# Learned estimates of DFT results for possibly hypothetical materials

Lu2Ni9Al (space group No. 65); ML-r2SCAN; resistivity ρ at 300 K 15.9 μΩ cm
Hf2SnC (space group P63/mmc); ML-r2SCAN; resistivity ρ at 300 K 14.9 μΩ cm
Ca3B7C11 (space group Amm2); ML-r2SCAN; resistivity ρ at 300 K 29.6 μΩ cm
FeAu3 (space group No. 59); ML-PBEsol; resistivity ρ at 300 K 17.2 μΩ cm
Ta2WS6 (space group No. 193); ML-r2SCAN; resistivity ρ at 300 K 95 μΩ cm
YTiNi2Al2 (space group P-6m2); ML-r2SCAN; resistivity ρ at 300 K 43.8 μΩ cm
DyScV2Sb6 (space group P-6); ML-r2SCAN; resistivity ρ at 300 K 66 μΩ cm
Ta3Pd (space group No. 223); ML-r2SCAN; resistivity ρ at 300 K 101 μΩ cm